Machine-learning estimates, not calculations

{"formula": "α-quartz GeO2", "sg": "P3121", "case": "Ag on Ge's site next to C on O's site", "xc": "ML-HSE06", "remark": "shallow levels aren't counted", "transition level above valence band (-2/-3) [eV]": 5.32}
{"formula": "2H-WSe2", "case": "Mg_W-V_W associate", "xc": "surrogate HSE06", "remark": "shallow levels aren't counted", "transition level above valence band (-2/-3) [eV]": 1.25}
{"formula": "hexagonal La2O3", "sg": "P-3m1", "case": "F on O's site next to interstitial Cr", "xc": "estimated HSE06", "remark": "shallow levels aren't counted", "transition level above valence band (+4/+3) [eV]": 1.78}
{"formula": "bixbyite In2O3", "sg": "No. 206", "case": "S_O-Zr_In associate", "xc": "ML-estimated HSE06", "remark": "shallow levels aren't counted", "transition level above valence band (+3/+1) [eV]": 1.26}
{"formula": "monoclinic Ga2O3", "case": "C_Ga-Ni_Ga associate", "xc": "ML-HSE06", "remark": "shallow levels aren't counted", "transition level above valence band (+1/0) [eV]": 1.29}
{"formula": "2H-AlN", "case": "Hf_Al-Mo_Al associate", "xc": "ML-HSE06", "remark": "shallow levels aren't counted", "transition level above valence band (0/-1) [eV]": 4.77}
{"formula": "β-Si3N4", "case": "Hf_Si-P_N associate", "xc": "ML-estimated HSE06", "remark": "shallow levels aren't counted", "transition level above valence band (+4/+3) [eV]": 0.25}
{"formula": "alpha-quartz SiO2", "sg": "No. 154", "case": "Cu_Si-Sr_Si associate", "xc": "ML-HSE06", "remark": "shallow levels aren't counted", "transition level above valence band (-3/-4) [eV]": 4.81}
{"formula": "HfO2", "sg": "No. 29", "case": "C_O-Fe_Hf associate", "xc": "estimated HSE06", "remark": "shallow levels aren't counted", "transition level above valence band (-1/-3) [eV]": 3.75}
{"formula": "α-Al2O3", "sg": "R-3c", "case": "Cl on O's site next to interstitial Be", "xc": "surrogate HSE06", "remark": "shallow levels aren't counted", "transition level above valence band (+1/-1) [eV]": 7.61}
{"formula": "monoclinic ZrO2", "sg": "No. 14", "case": "C_O-O_i associate", "xc": "surrogate HSE06", "remark": "shallow levels aren't counted", "transition level above valence band (+2/0) [eV]": 3.42}
{"formula": "h-BN", "sg": "No. 194", "case": "Cl_N-Na_B associate", "xc": "ML-HSE06", "remark": "shallow levels aren't counted", "transition level above valence band (-1/-2) [eV]": 5.36}
{"formula": "rutile TiO2", "sg": "No. 136", "case": "Mo_Ti-Nb_Ti associate", "xc": "ML-estimated HSE06", "remark": "shallow levels aren't counted", "transition level above valence band (+3/+2) [eV]": 2.33}
{"formula": "wurtzite BeO", "case": "Re_Be-V_O associate", "xc": "estimated HSE06", "remark": "shallow levels aren't counted", "transition level above valence band (+1/0) [eV]": 5.76}
{"formula": "HfSiO4", "sg": "I41/amd", "case": "K on Si's site next to Mo on Si's site", "xc": "ML-predicted HSE06", "remark": "shallow levels aren't counted", "transition level above valence band (+1/0) [eV]": 2.07}
{"formula": "zinc-blende SiGe", "sg": "No. 216", "case": "Pd_Ge-Sr_Ge associate, atomically ordered alloy", "xc": "estimated HSE06", "remark": "shallow levels aren't counted", "transition level above valence band (+1/0) [eV]": 0.15}